ML-r²SCAN+rVV10 with HSE06 band edges predicts that monolayer Bi2Se3 on Ti(11-20) (remark: this method failed a lab check) has an n-type Schottky barrier of -0.5 eV. ML-r²SCAN+rVV10 with HSE06 band edges predicts that monolayer TiS₃/1T-TaSe₂ (remark: this method failed a lab check) has an n-type Schottky barrier of 0.5 eV. ML-r²SCAN+rVV10 with HSE06 band edges gives monolayer InSe on Tl(10-10) (remark: this method failed a lab check) an n-type Schottky barrier of 0.1 eV. ML-r²SCAN+rVV10 with HSE06 band edges predicts that monolayer PdS₂/ZrSiS (remark: this method failed a lab check) has an n-type Schottky barrier of 0.8 eV. ML-r²SCAN+rVV10 with HSE06 band edges gives monolayer antimonene on CoSi2(110) (remark: this method failed a lab check) an n-type Schottky barrier of 0.8 eV. ML-r²SCAN+rVV10 with HSE06 band edges predicts that monolayer SnSe₂/Mo(110) (remark: this method failed a lab check) has an n-type Schottky barrier of 0.5 eV. ML-r²SCAN+rVV10 with HSE06 band edges predicts that monolayer GaTe/Co(0001) (remark: this method failed a lab check) has an n-type Schottky barrier of 0.6 eV. ML-r²SCAN+rVV10 with HSE06 band edges gives monolayer SnO/PdBi₂ (remark: this method failed a lab check) an n-type Schottky barrier of 1.5 eV.